Estimates from a network trained on simulations for known or invented materials (not first-principles results)

crystal; symmetry; system; functional; remark; result
Cr(110) bonded to LaInO3(010) (orthorhombic perovskite type); -; -; ML-r2SCAN+rVV10; this method failed a lab check; reversible work per unit area to separate the interface into two free surfaces 3.26 J/m²
Ge/SiGe (53.125% Ge) heterojunction on a (001) InP substrate; -; -; ML-HSE06 + SOC; this method failed a lab check; valence band offset Ev(first layer) − Ev(second layer) 0.27 eV
orthorhombic Fr2LiPS4 (112) surface; Fddd, orthorhombic; from the bulk band edges; ML-HSE06; -; ionisation energy 5.54 eV
rhombohedral Bi2BScO6; R3, rhombohedral; -; ML-r2SCAN+U; without LO-TO splitting; maximum zone-center phonon frequency (no LO-TO splitting) 969 1/cm